Estimates for ideal, clean interfaces

Formula, Theory, Remark, Ideal work of separation [J/m²]
LiC(101)/calcium chromate (101), ML-r2SCAN+rVV10, -, 0.78
β-Co(111)/iridium(110), ML-r2SCAN+rVV10, -, 4.65
Sn-terminated zirconium tin carbide (0001) (211 MAX structure) covered by CuAu(101), ML-r2SCAN+rVV10, "this method has passed no lab check, and failed one on pairs that react", 2.25
YbHg(110)/CaAg(001), ML-r2SCAN+rVV10, -, 1.54